Estimated by a model fitted to DFT

A defect pair of a Sc dopant on a Si site and a Ba dopant on a Si site in β-Si3N4 was studied in ML-DFT-HSE06 (remark: shallow levels aren't counted), where its transition level above valence band (-1/-2) equals 2.39 eV. Diffusion of As-site C via As vacancies in GaAs (F-43m) (zinc-blende, q = 0) was studied in estimated DFT-r2SCAN, where its migration barrier equals 2.59 eV. Ba on Zr's site next to interstitial Ni in monoclinic ZrO2 (P21/c) was studied in ML-estimated DFT-HSE06 (remark: shallow levels aren't counted), where its transition level above valence band (0/-1) equals 2.68 eV. Within surrogate DFT-HSE06, a defect pair of an O interstitial and a Mn dopant on an Al site in wurtzite AlN (P63mc) (remark: shallow levels aren't counted) is found to have a transition level above valence band (-1/-2) of 3.43 eV. Within estimated DFT-HSE06, Mg on Hf's site next to interstitial F in HfZrO4 (Pc) (an ordered alloy) (remark: shallow levels aren't counted) is found to have a transition level above valence band (-1/-3) of 1.81 eV. A defect pair of a W dopant on a Ge site and a Sb dopant on a Ge site in α-quartz GeO2 was studied in estimated DFT-HSE06 (remark: shallow levels aren't counted), where its transition level above valence band (+1/0) equals 4.43 eV. Within ML-DFT-HSE06, a defect pair of a Zn dopant on a Si site and a Zn dopant on a Si site in sinoite (Si2N2O) (remark: shallow levels aren't counted) is found to have a transition level above valence band (-1/-2) of 1.88 eV. Within surrogate DFT-HSE06, a defect pair of a Zn dopant on a B site and a N dopant on an As site in cubic BAs (remark: shallow levels aren't counted) is found to have a transition level above valence band (+1/-1) of 0.1 eV. Within ML-predicted DFT-r2SCAN, P interstitial migration in HfSiO4 (I41/amd) (zircon-type, q = +3) is found to have a migration barrier of 1.75 eV. Within surrogate DFT-HSE06, Hf on O's site next to a vacancy of Hf in monoclinic HfO2 (P21/c) (remark: shallow levels aren't counted) is found to have a transition level below conduction band (0/-2) of 1.9 eV. Within ML-DFT-HSE06, diffusion of Ga-site Li via Ga vacancies in GaSb (F-43m) (zinc-blende, q = +1) is found to have a migration barrier of 1.34 eV. A defect pair of a vanadium interstitial and a N interstitial in alpha-SnO (P4/nmm) was studied in ML-predicted DFT-HSE06, where its binding energy (positive if they attract) (Fermi level at the conduction band's bottom) equals 1.55 eV.